Machine-learning estimates, not calculations

{"compound": "HfO2", "space_group": "Pca21", "system": "Sn_Hf-Y_Hf complex", "method": "ML-HSE06", "remark": "shallow levels aren't counted", "position of the -1/-3 level above the VBM [eV]": 4.8}
{"compound": "4H-SiC", "system": "complex formed by a vanadium dopant on a C site and F in an interstitial position", "method": "estimated HSE06 hybrid DFT", "remark": "shallow levels aren't counted", "(−/2−) level relative to the valence band maximum [eV]": 3.12}